Q: What does ML-r2SCAN+rVV10 give for a neutral Ni vacancy in Dy3NiGaSe7 in P63 (Ni-rich)?
A: The formation energy is 1.56 eV.

Q: What does ML-hybrid DFT (HSE06) give for N on O's site in CaSnO3 in R-3 (remark: further charges may be stable)?
A: The transition level above valence band (0/-1) is 2.74 eV.

Q: What does ML-DFT (r2SCAN) give for hexagonal Pr$_{2}$CBr in P6$_{3}$/mmc?
A: The formation energy is -1.02 eV/atom.

Task: estimate the ML model of the study of adsorption in HSE06 (starting from r2SCAN's structures) result for the (021) surface of SmBeH3 in Cmcm.
Answer: adsorption energy of F by HSE06 -1.94 eV

Task: estimate the ML-DFT (r2SCAN) result for the (101) surface of Ti4Zr3GeO16 in I-4m2.
Answer: surface energy 1.14 J/m2

Q: What does an ML model of a dielectric-dependent hybrid + SOC give for the junction between β-(In$_{x}$Ga$_{1-x}$)$_{2}$O$_{3}$ (x = 0.125) and β-(Al$_{x}$In$_{1-x}$)$_{2}$O$_{3}$ (x = 0.75) on a (010) β-Al$_{0.5}$In$_{0.5}$GaO$_{3}$ substrate (remark: this method failed a lab check)?
A: The electron barrier from the first layer into the second is 1.02 eV.

Task: estimate the ML-DFT (r2SCAN) result for cubic Ca$_{3}$Y$_{12}$Sc$_{10}$Sn$_{8}$Au$_{3}$ in F-43m.
Answer: plasma frequency 1.27 eV

Task: estimate the ML-r2SCAN+rVV10 result for monoclinic Ca$_{4}$Fe$_{2}$Pb$_{3}$O$_{16}$ in P2$_{1}$.
Answer: bulk modulus 106 GPa